# Predictions of a model fitted to DFT for real and hypothetical materials (not calculations)

[ML-r²SCAN] K2PtCl2F4 in I4/mmm: me* (DOS) = 1.5 m₀
[ML-r²SCAN] BaFeIrTe2 in I-4m2: density of states at the Fermi level with spin-orbit coupling = 0.50 per eV per atom
[ML-r2SCAN+rVV10] Sr4CaAl2Sn2Ge6P4 in P1: predicted volume deformation potential of the band gap aV = 1.0 eV
[ML-r2SCAN with spin–orbit coupling] AgBi(SO4)2 in R-3: conduction-band spin-splitting constant α = 0.000 eV Å
[ML-r2SCAN+rVV10] BiSn2As in R3m: interband ε2 at 1.5 eV = 41
[ML-r²SCAN] Sr2ZnSi in Amm2, neutral vacant silicon site (VSi), Si-rich: change in net magnetic moment = 0.0 Bohr magnetons
[ML-HSE06] Sr3VO2N2H in Pnma: predicted Eg (direct) = 3.5 eV
[ML-r2SCAN with spin–orbit coupling] SrCa4Se5 in I41/amd: energy separation of the spin-split valence bands = 0.0 meV
[ML-r2SCAN+rVV10] AgIn3Te4 in P2/c: density of states at the Fermi level = 0.31 per eV per atom
[ML-HSE06] CoGe2SiO4 in Cm: refractive index n = 2.2
[ML-r²SCAN] LaSn2N3 in Cmce: E_coh per atom = 4.6 eV atom⁻¹
[ML-r²SCAN] K2Fe2O3 in I213: max. longitudinal piezo voltage constant g = 13 mV m/N